{"compound": "interface of MgSTe (Te fraction 0.6875) with indium arsenide grown on MgS0.3125Te0.6875(110)", "method": "ML-HSE06 + spin-orbit coupling", "remark": "this method failed a lab check", "valence band lineup (first layer measured from the second layer) [eV]": -0.9}
{"compound": "cubic Nb3Pt(110)/antiperovskite potassium auride oxide (110) interface", "method": "ML-r²SCAN+rVV10", "remark": "this method failed a lab check", "work of separation W_sep [J m-2]": 2.0}